ML-DFT (r2SCAN) predicts that orthorhombic ZnZr₃O (Cmcm) has a Debye temperature of 430 K.

ML-DFT (r2SCAN) predicts that a neutral vacancy on the N sublattice (VN) in hexagonal Hf₄ZnC₂N (P6₃/mmc) has a change of the net moment by a vacancy of 0.00 μB.